Formula & Space group & Method & Estimated VBM–CBM gap [eV] \\
\hline
orthorhombic Al3 In1 Sb4 & Pmn2_1 & ML-DFT-HSE06 & 1.46 \\